According to ML-DFT-HSE06, a B_Si center in monoclinic Sc2Si2O7 (space group C2/m) (remark: further charges may be stable) has a trap level E_t − E_v (0/1-) of 1.3 eV. According to ML-DFT-HSE06, a Sr_i center in triclinic SrNdGaGeO6 (space group P-1) (remark: further charges may be stable; 4f levels left out) has a trap level E_t − E_v (0/1-) of 4.4 eV. At the ML-r2SCAN+rVV10 with HSE06 band edges level, a V_Rb center in monoclinic Rb2Re3Se6 (rubidium rhenium selenide) (space group C2/c) (remark: further charges may be stable) shows a trap level E_t − E_v (0/1-) of 0.2 eV. At the ML-r2SCAN with HSE06 band edges level, N on O's site in Tb5Si2PdSe3O17F3 (space group P3m1) (remark: further charges may be stable; 4f levels left out) shows a trap level E_t − E_v (0/1-) of 1.9 eV. At the ML-DFT-HSE06 level, a H_i center in hexagonal BeTe (beryllium telluride) (space group P63mc) (remark: further charges may be stable) shows a trap level E_t − E_v (0/1-) of 0.7 eV. According to ML-r2SCAN with HSE06 band edges, a N_O center in monoclinic Bi2P4O13 (space group C2/c) (remark: further charges may be stable) has a trap level E_t − E_v (0/1-) of 2.0 eV. According to ML-DFT-HSE06, an As_i center in hexagonal Y2Sc4As3N3 (space group P63/m) (remark: further charges may be stable) has a trap level E_t − E_v (0/1-) of 0.1 eV. According to ML-DFT-HSE06, a Te_Ga center in monoclinic Ga2Te3 (gallium telluride) (space group Cc) (remark: further charges may be stable) has a trap level E_t − E_v (0/1-) of 0.4 eV. According to ML-DFT-HSE06, a V_P center in cubic Be3P2 (beryllium phosphide) (space group P213) (remark: further charges may be stable) has a trap level E_t − E_v (0/1-) of 1.5 eV. According to ML-r2SCAN with HSE06 band edges, Cr on Ti's site in TiSiO4 (space group F-43m) (remark: further charges may be stable) has a trap level E_t − E_v (0/1-) of 4.4 eV. According to ML-DFT-HSE06, a Ta_Sc center in cubic CaSc2O4 (calcium scandium oxide) (space group Fd-3m) (remark: further charges may be stable) has a trap level E_t − E_v (0/1-) of 5.3 eV. At the ML-r2SCAN with HSE06 band edges level, Mo on La's site in La3Mo4O16F (space group P-1) (remark: further charges may be stable) shows a trap level E_t − E_v (0/1-) of 4.5 eV.